Surrogate-model predictions

At the surrogate HSE level, the Hf vacancy neighboring the Hf vacancy in monoclinic HfO₂ in P2₁/c shows a complex binding energy for (V_Hf–V_Hf)′′′ formed from V_Hf′′ + V_Hf′ (isolated defects minus complex) of 1.54 eV.
According to ML-HSE, a Mn-for-Hf substitution neighboring an Y-for-Zr substitution in HfO₄Zr in Pc (compositionally ordered alloy) has a complex binding energy for (Mn_Hf–Y_Zr)× formed from Mn_Hf• + Y_Zr′ (isolated defects minus complex) of 0.31 eV.
At the surrogate HSE level, W on In's site next to interstitial Ni in CuAu-I ordered InGaAs2 in P-4m2 (an ordered alloy) shows a complex binding energy for (W_In–Niᵢ)•• formed from W_In•• + Niᵢ× (isolated defects minus complex) of 0.13 eV.
According to estimated HSE, an I-for-O substitution neighboring an interstitial Fe atom in sapphire (Al₂O₃) has a complex binding energy for neutral pair from neutral constituents (isolated defects minus complex) of 0.77 eV.
According to surrogate HSE, Al on Si's site next to Re on Si's site in beta-Si3N4 in P63/m has a complex binding energy for (Al_Si–Re_Si)× formed from Al_Si′ + Re_Si• (isolated defects minus complex) of 0.64 eV.
At the surrogate HSE level, an Al-for-W substitution neighboring the W vacancy in 2H-Se₂W shows a complex binding energy for Fermi level at the valence band maximum (isolated defects minus complex) of 1.34 eV.
According to ML-predicted HSE, substitutional Li neighboring substitutional Si in diamond-cubic Ge in Fd3̄m has a complex binding energy for (Li_Ge–Si_Ge)′ formed from Li_Ge′ + Si_Ge× (isolated defects minus complex) of 0.11 eV.
According to ML-estimated HSE, a Sb-for-W substitution neighboring a Se-for-S substitution in 2H-S₂W in P6₃/mmc has a complex binding energy for Fermi level at the conduction band minimum (isolated defects minus complex) of -0.11 eV.
According to ML-estimated HSE, an interstitial Be atom neighboring an interstitial vanadium atom in ZB AsGa has a complex binding energy for (Beᵢ–vanadiumᵢ)•• formed from Beᵢ•• + vanadiumᵢ× (isolated defects minus complex) of 0.49 eV.
According to surrogate HSE, W on Ga's site next to interstitial Li in zinc-blende GaSb in F-43m has a complex binding energy for (W_Ga–Liᵢ)•• formed from W_Ga• + Liᵢ• (isolated defects minus complex) of -0.11 eV.
At the surrogate HSE level, a C-for-Te substitution neighboring an interstitial H atom in sphalerite TeZn shows a complex binding energy for neutral pair from neutral constituents (isolated defects minus complex) of 3.65 eV.
According to surrogate HSE, a Si-for-Mo substitution neighboring a Si-for-Mo substitution in molybdenite (MoS₂) in P6₃/mmc has a complex binding energy for neutral pair from neutral constituents (isolated defects minus complex) of 0.36 eV.
According to ML-predicted HSE, antisite B on the N sublattice neighboring a Zn-for-B substitution in h-BN has a complex binding energy for (B_N–Zn_B)′′ formed from B_N′ + Zn_B′ (isolated defects minus complex) of -0.74 eV.
According to ML-predicted HSE, a Pd-for-Si substitution neighboring a Sc-for-C substitution in 4H-CSi has a complex binding energy for Fermi level in the middle of the gap (isolated defects minus complex) of 1.62 eV.
According to surrogate HSE, an Al-for-Ge substitution neighboring a Nb-for-Ge substitution in α-quartz GeO₂ in P3₁21 has a complex binding energy for (Al_Ge–Nb_Ge)× formed from Al_Ge′ + Nb_Ge• (isolated defects minus complex) of 0.94 eV.
According to ML-HSE, interstitial Ga next to interstitial vanadium (V, which isn't a vacancy) in wurtzite GaN in P63mc has a complex binding energy for (Gaᵢ–vanadiumᵢ)•• formed from Gaᵢ• + vanadiumᵢ• (isolated defects minus complex) of 0.85 eV.
At the surrogate HSE level, a C-for-N substitution neighboring a W-for-Al substitution in 2H-AlN shows a complex binding energy for (C_N–W_Al)•• formed from C_N× + W_Al•• (isolated defects minus complex) of 2.68 eV.
According to surrogate HSE, an O-for-P substitution neighboring the P vacancy in zinc-blende InP has a complex binding energy for Fermi level at the valence band maximum (isolated defects minus complex) of -0.41 eV.
According to ML-HSE, Li on Si's site next to interstitial N in alpha-quartz SiO2 in P3221 has a complex binding energy for (Li_Si–Nᵢ)′′′ formed from Li_Si′′ + Nᵢ′ (isolated defects minus complex) of 0.57 eV.
According to ML-estimated HSE, interstitial Mn next to interstitial vanadium (V, which isn't a vacancy) in diamond cubic Si in Fd-3m has a complex binding energy for Fermi level at the conduction band minimum (isolated defects minus complex) of 1.29 eV.
According to ML-HSE, a Ta-for-Sn substitution neighboring the O vacancy in alpha-OSn has a complex binding energy for (Ta_Sn–V_O)••• formed from Ta_Sn• + V_O•• (isolated defects minus complex) of -0.37 eV.
According to ML-estimated HSE, a C-for-Zn substitution neighboring a Si-for-Zn substitution in wurtzite OZn has a complex binding energy for (C_Zn–Si_Zn)•••• formed from C_Zn•• + Si_Zn•• (isolated defects minus complex) of -0.99 eV.
According to ML-estimated HSE, a Ta-for-Zr substitution neighboring an interstitial Cu atom in monoclinic O₂Zr has a complex binding energy for Fermi level at the host's own trapped hole's level (isolated defects minus complex) of -0.37 eV.
At the estimated HSE level, the S vacancy neighboring an interstitial Co atom in zinc-blende SZn shows a complex binding energy for (V_S–Coᵢ)••• formed from V_S•• + Coᵢ• (isolated defects minus complex) of -0.64 eV.